Crystal	Space group	Functional	ω_p [eV]
cubic RhAgGaS	No. 216	ML-r2SCAN meta-GGA	4.10
SrRhBi2	P4/nmm	ML-r2SCAN meta-GGA	4.90